Properties predicted by machine learning for materials that may not exist (not simulated directly):

With ML-r²SCAN, we obtain for Co4Zr3Mg (No. 166) a longitudinal wave velocity of 5.63 km/s.
With ML-r²SCAN, we obtain for BaCa(BO3)F (Cm) a longitudinal wave velocity of 5.08 km/s.
Calculations on Rb2Cu4GeRh2Se11 (No. 2) with ML-r²SCAN+rVV10 yield a longitudinal wave velocity of 3.14 km/s.
With ML-r²SCAN, we obtain for AuHgKS2 (No. 13) a longitudinal wave velocity of 2.37 km/s.
Calculations on SnTaY (No. 129) with ML-r²SCAN yield a longitudinal wave velocity of 4.15 km/s.
Calculations on Al2Pd3CoHf2 (No. 156) with ML-r²SCAN yield a longitudinal wave velocity of 4.83 km/s.
Calculations on Pb3VTi4O12 (No. 148) with ML-r²SCAN yield a longitudinal wave velocity of 4.72 km/s.
With ML-r²SCAN+rVV10, we obtain for C24H28N2O6 (No. 2) a longitudinal wave velocity of 3.92 km/s.